orthorhombic Sr2LaInSe5 [Cmc21]
functional: ML-r2SCAN and r2SCAN+rVV10
optical permittivity ε_opt: 6.3

monoclinic B2Pd2Se2O3 [P21/m]
functional: ML-r2SCAN+U and HSE06
optical permittivity ε_opt: 5.8

monoclinic molybdenum pentafluoride [C2/c]
functional: ML-r2SCAN+U+rVV10 and HSE06
optical permittivity ε_opt: 2.5

rhombohedral ZnAlPS [R3m]
functional: ML-HSEsol
optical permittivity ε_opt: 6.2

rhombohedral CaLa4O7 [R3m]
functional: ML-r2SCAN and HSE06
optical permittivity ε_opt: 3.8

monoclinic TiGe2O6 [C2/c]
functional: ML-DFT-r2SCAN
optical permittivity ε_opt: 3.7

monoclinic BaSrAl2O8 [C2/m]
functional: ML-DFT-HSE06
optical permittivity ε_opt: 2.7

TmMn4Se5ClO21 [P21]
functional: ML-r2SCAN+U and HSE06
optical permittivity ε_opt: 3.2

orthorhombic YNb2O5N [Pna21]
functional: ML-HSE06, on the structure from HSEsol
electronic contribution to the relative permittivity at the HSE06 level: 5.4

tetragonal FrN3 [I4/mcm]
functional: ML-DFT-HSE06
optical permittivity ε_opt: 2.6

Mg7CdCu16Te8S24N8 [Cm]
functional: ML-DFT-r2SCAN
r2SCAN high-frequency relative permittivity: 9

orthorhombic LaMnN2 [Pmmn]
functional: ML-r2SCAN and PBEsol+U
optical permittivity ε_opt: 14

Bi5V2O12 [C2]
functional: ML-PBEsol+U
optical permittivity ε_opt: 7.0

orthorhombic MgRu2Se5 [Pmn21]
functional: ML-DFT-r2SCAN
optical permittivity ε_opt: 15

UGa2Sn2S7 [P21/c]
functional: ML-DFT-r2SCAN
r2SCAN high-frequency relative permittivity: 7.1

rhombohedral CeZnF6 [R-3]
functional: ML-DFT-HSE06
optical permittivity ε_opt: 2.4

Rb2HgSiSe3S [C2221]
functional: ML-r2SCAN and r2SCAN+rVV10
optical permittivity ε_opt: 4.6

Sr3PbW3I15 [P1]
functional: ML-DFT-HSE06
optical permittivity ε_opt: 4.7

rhombohedral Cs2TiSe3O12 [R-3m]
functional: ML-DFT-r2SCAN
r2SCAN high-frequency relative permittivity: 3.6

rhombohedral MgVTe2 [R-3m]
functional: ML-DFT-HSE06
optical permittivity ε_opt: 9

SrNa2SnSe4 [P3]
functional: ML-r2SCAN and r2SCAN+rVV10
optical permittivity ε_opt: 5.1

orthorhombic BaCu2S2 [Fddd]
functional: ML-r2SCAN and r2SCAN+rVV10
optical permittivity ε_opt: 7.9

NaPrO2 [Pnma]
functional: ML-r2SCAN0
optical permittivity ε_opt: 3.3

CsSc2PO6 [R-3]
functional: ML-DFT-r2SCAN
r2SCAN high-frequency relative permittivity: 3.0

tetragonal Li4Al2SbTe2Cl3 [P-4m2]
functional: ML-DFT-r2SCAN
r2SCAN high-frequency relative permittivity: 4.4

monoclinic Na3AgF7 [Cm]
functional: ML-DFT-r2SCAN
optical permittivity ε_opt: 3.1

monoclinic CsRbBi2 [P21/c]
functional: ML-DFT-r2SCAN
r2SCAN high-frequency relative permittivity: 9

CsSb5S8 [Cm]
functional: ML-DFT-HSE06
optical permittivity ε_opt: 8

monoclinic SrZr2O5 [C2]
functional: ML-DFT-r2SCAN
r2SCAN high-frequency relative permittivity: 4.1

monoclinic LiMnAs2O7 [C2]
functional: ML-DFT-HSE06
optical permittivity ε_opt: 3.5

Li2NiSiO4 [Pc]
functional: ML-r2SCAN+U and HSE06
optical permittivity ε_opt: 2.8

triclinic Ag8PuO6 [P-1]
functional: ML-DFT-HSE06
optical permittivity ε_opt: 6.0